{"compound": "monoclinic Be3H2Cl4", "space_group": "C2, monoclinic", "method": "ML-HSE06 with spin-orbit coupling where it matters, averaged at 300 K, over all directions", "average hole effective mass (HSE06) [m₀]": 3.23}